The numbers that follow are not calculations or measurements: all are machine-learned estimates of what the specified method would give. Some random noise has been added.

Note on a single ruthenium interstitial at the interface of Ni3Si (Cu3Au type) on Ge (111) (remark: an idealized interface): bulk-to-interface transfer energy (dopant energy at the best interface site minus that in the semiconductor) with ML-estimated r²SCAN is about -2.54 eV.
Applied to an interstitial cobalt atom at the interface that Si (110) forms with CaGe (remark: an idealized interface), ML-estimated r²SCAN gives the best-site segregation energy (interface minus semiconductor interior) as -1.5 eV.
In this work, the complex binding energy (positive means attraction) for neutral pair from neutral constituents for Ba on Si's site next to interstitial vanadium in zinc-blende SiGe (F-43m, an ordered alloy) at the ML-estimated HSE level is 2.4 eV.
In ML-estimated HSE, the E_bind for neutral pair from neutral constituents (isolated defects minus complex) associated with the Mn–vacancy complex (Mn_In–V_P) in In1 P1 is about 0.3 eV.
ML-estimated HSE association energy for neutral pair from neutral constituents (positive means attraction) for C on N's site next to interstitial B in h-BN (P63/mmc): 4.79 eV.
Note on chlorine at an interstitial site where TaCr2 meets Si (111) (remark: an idealized interface): interfacial segregation energy (energy at the preferred interface site, taking the semiconductor interior as zero) with ML-estimated r²SCAN is about -2.5 eV.
Evaluating the segregation energy per dopant atom for the magnesium-on-Ge substitution at the interface that Ge (110) forms with LaSi (remark: an idealized interface) with ML-estimated r²SCAN gives about -1.07 eV.
This section concerns one platinum atom in an interstitial position at an interface site in the V3Ge/Si (100) stack (remark: an idealized interface), whose interfacial segregation energy in ML-estimated r²SCAN is about -2.1 eV.
At the ML-estimated r²SCAN level, the interface segregation energy for an interstitial zinc atom placed at the LaGe-on-Si (111) interface (remark: an idealized interface) is -2.46 eV.
ML-estimated HSE predicts the binding energy of the complex (isolated defects minus complex) for neutral defects for a pair made of a Ge-site vacancy and Al on the Ge site (VGe–AlGe) in zinc-blende SiGe (ordered alloy phase) to be 1.3 eV.
